A fitted model's guesses for known or invented materials:

Q: What does ML-r²SCAN give for PrUGa5Bi5Ru2 [#123] (remark: 4f moments left out)?
A: The degree of transport spin polarisation is -19 %.

Task: estimate the ML-r2SCAN+U result for EuCr(NbO4)2 [#15].
Answer: degree of transport spin polarisation 100 %

Task: estimate the ML-r²SCAN result for TbCo10Si2 [P4/nmm] (remark: 4f moments left out).
Answer: degree of transport spin polarisation 71 %

Task: estimate the ML-r²SCAN result for Hf3Fe4Zn [R-3m].
Answer: degree of transport spin polarisation 47 %

Task: estimate the ML-r²SCAN result for YCuAl [#189].
Answer: degree of transport spin polarisation 3 %

Task: estimate the ML-r²SCAN result for CoAg3 [#187].
Answer: degree of transport spin polarisation 44 %

Q: What does ML-r²SCAN give for Sr3Ni [Pnma]?
A: The degree of transport spin polarisation is -1 %.

Q: What does ML-r²SCAN give for ZrTiCoIr [#216]?
A: The degree of transport spin polarisation is 40 %.

Q: What does ML-r²SCAN give for Rh2CrPd [P4/mmm]?
A: The degree of transport spin polarisation is 11 %.

Task: estimate the ML-r²SCAN result for SrPtRuSe2 [I-4m2].
Answer: degree of transport spin polarisation 12 %

Task: estimate the ML-r²SCAN result for In5CuSn2Pt4Rh2 [P-43m].
Answer: degree of transport spin polarisation 12 %

Task: estimate the ML-r²SCAN result for V6Mn5Ga [#71].
Answer: degree of transport spin polarisation 33 %

Q: What does ML-r²SCAN give for ZrFe2Pt8 [#12]?
A: The degree of transport spin polarisation is 23 %.

Q: What does ML-r²SCAN give for CaRu4Ag15 [#1]?
A: The degree of transport spin polarisation is 20 %.

Task: estimate the ML-r²SCAN result for Mn2TiGa [P4/mmm].
Answer: degree of transport spin polarisation 29 %

Task: estimate the ML-r²SCAN result for Ni6CuPt5 [Immm].
Answer: degree of transport spin polarisation 46 %

Task: estimate the ML-r2SCAN+rVV10 result for NiSe2 (nickel diselenide) [#194].
Answer: degree of transport spin polarisation 25 %

Task: estimate the ML-r²SCAN result for PaCr2S6 [#71].
Answer: degree of transport spin polarisation 94 %

Q: What does ML-r²SCAN give for Ru8Si [I4/mmm]?
A: The degree of transport spin polarisation is 0 %.

Q: What does ML-r²SCAN give for NiV2Al20 [#227]?
A: The degree of transport spin polarisation is -9 %.

Q: What does ML-r²SCAN give for ScMnFe2 [P4/mmm]?
A: The degree of transport spin polarisation is 34 %.

Q: What does ML-r²SCAN give for LiTa2FeW2 [#164]?
A: The degree of transport spin polarisation is 5 %.

Q: What does ML-r²SCAN give for La2NiRh4As3 [#115]?
A: The degree of transport spin polarisation is 26 %.

Task: estimate the ML-r²SCAN result for Mg3NbCu3Ru2Pt6 [#123].
Answer: degree of transport spin polarisation 5 %

Task: estimate the ML-r²SCAN result for Al4FeGa3 [#25].
Answer: degree of transport spin polarisation 19 %

Q: What does ML-r²SCAN give for TaVSi4Au2 [#166]?
A: The degree of transport spin polarisation is 1 %.

Q: What does ML-r²SCAN give for V3MnRu4 [R-3m]?
A: The degree of transport spin polarisation is 0 %.

Q: What does ML-r²SCAN give for Mn11Cr2Co5Ru8Pt4 [#24]?
A: The degree of transport spin polarisation is 20 %.

Task: estimate the ML-r²SCAN result for V2AgIn [P4mm].
Answer: degree of transport spin polarisation 5 %

Task: estimate the ML-r²SCAN result for V14Co3Mo2Ru24 [#167].
Answer: degree of transport spin polarisation -11 %

Task: estimate the ML-r²SCAN result for Na4ZnPu3O8 [R-3m].
Answer: degree of transport spin polarisation 100 %

Task: estimate the ML-r²SCAN result for V2PdAu [#99].
Answer: degree of transport spin polarisation -3 %